Estimates, from a fitted model

Regarding SrMgSiS3.76Te0.24, its ML-estimated energy gap is 3.68 eV.